Q: What does ML-DFT-r2SCAN give for non-crystalline Si0.5Al0.26Hf0.24O1.87 (remark: a learned potential made the glass)?
A: The static dielectric constant is 7.20.

Q: What does ML-DFT-r2SCAN give for amorphous Pb60As17Y13B10 oxide (remark: a learned potential made the glass)?
A: The static dielectric constant is 16.9.

Q: What does ML-DFT-r2SCAN give for non-crystalline Ge0.27Te0.47S0.26 (remark: a learned potential made the glass)?
A: The static dielectric constant is 16.3.

Task: estimate the ML-DFT-r2SCAN result for non-crystalline In0.73Hf0.16Sn0.11O1.635 (remark: a learned potential made the glass).
Answer: static dielectric constant 16.8

Task: estimate the ML-DFT-r2SCAN result for amorphous Al46Hf31Sr23 oxide (remark: a learned potential made the glass).
Answer: static dielectric constant 12.3

Task: estimate the ML-DFT-r2SCAN result for non-crystalline In0.29Ge0.31Si0.4 (remark: a learned potential made the glass).
Answer: static dielectric constant 22.7

Q: What does ML-DFT-r2SCAN give for amorphous Si60P25C15 oxide (remark: a learned potential made the glass)?
A: The static dielectric constant is 4.10.

Task: estimate the ML-DFT-r2SCAN result for non-crystalline aluminum silicon zirconium oxynitride (Si/(Al+Si+Zr) = 0.19, Zr/(Al+Si+Zr) = 0.1, N/(N+O) = 0.31) (remark: a learned potential made the glass).
Answer: static dielectric constant 10.1

Task: estimate the ML-DFT-r2SCAN result for non-crystalline Ge0.6Sb0.06Te0.27S0.07 (remark: a learned potential made the glass).
Answer: static dielectric constant 28.2

Q: What does ML-DFT-r2SCAN give for non-crystalline silicon boron oxynitride (B/(Si+B) = 0.3, N/(N+O) = 0.74) (remark: a learned potential made the glass)?
A: The static dielectric constant is 6.72.

Task: estimate the ML-DFT-r2SCAN result for amorphous Si76B24 oxynitride with 54% N (remark: a learned potential made the glass).
Answer: static dielectric constant 5.79

Task: estimate the ML-DFT-r2SCAN result for amorphous Si68Ge22Fe10 oxide (remark: a learned potential made the glass).
Answer: static dielectric constant 4.53